All values below are estimates from a machine-learned model of what the named method would give, not calculations or measurements. Some random noise has been added.

The ML-DFT-r2SCAN relaxed work of separation for the silver(001)/Ti-terminated Ti2SC(0001) stack with H at a dose of 8.8e14 cm^-2 between the layers (remark: not checked against measurements) is 1.4 J m-2.
Based on ML-DFT-HSE06, the pair binding energy (positive = bound) for neutral defects for a nearest-neighbor Fe_{i}–v_{La} pair in rhombohedral perovskite LaAlO3 is estimated at 6.65 eV.
The interfacial dopant segregation energy obtained with ML-DFT-r2SCAN for substitutional Zn on the Si site at the interface of ErZn12 on SiGe(110) (remark: an idealized interface) is about -1.2 eV.
Result for the complex formed by substitutional Ca on the Si site and substitutional Cr on the Si site (Ca$_{\mathrm{Si}}$–Cr$_{\mathrm{Si}}$) in zinc blende Si$_{0.5}$Ge$_{0.5}$ (long-range-ordered alloy), ML-DFT-HSE06 level, binding energy (positive if they attract) (between neutral defects): about 0.8 eV.
We consider the InTe2V complex in diamond cubic silicon (Fd-3m, cubic), for which the ML-DFT-HSE06 overall cluster binding energy (all species neutral, positive when more stable than the fully separated parts) is 7.2 eV.
This section concerns one Cl atom in an interstitial position at an interface site in the Ta2AlC/silicon(001) stack (remark: an idealized interface), whose interface segregation energy (lowest-energy interface site minus semiconductor bulk site) in ML-DFT-r2SCAN is about -3.0 eV.
In the case of substitutional S on the Ge site located at the germanium(110)/rhodium boundary (remark: an idealized interface), the solute segregation energy (energy with the dopant at its preferred interface site less that with it in the semiconductor) from ML-DFT-r2SCAN is about -2.40 eV.
The ML-DFT-HSE06 data give the complex binding energy (energy released on pairing) for neutral pair from neutral constituents for vanadium on Ge's site next to interstitial Ru in diamond-cubic Ge (Fd-3m) as 1.72 eV.
